Estimates from a network trained on simulations for materials that may not exist

According to ML-r²SCAN, amorphous Fe52Cr39Te9 (remark: a learned potential made the glass; the modulus is about 15% above a fully relaxed glass's) has a Young's modulus of 101 GPa. At the ML-r²SCAN+rVV10 level, La2O3-WO3 glass (molar ratio 53.8:46.2) (remark: a learned potential made the glass) shows a Young's modulus of 66 GPa. According to ML-r²SCAN+rVV10, S59Zr24Te17 glass (remark: a learned potential made the glass) has a Young's modulus of 34.2 GPa. According to ML-r²SCAN+rVV10, Te60Ge20Sb13Si7 glass (remark: a learned potential made the glass) has a Young's modulus of 21.1 GPa.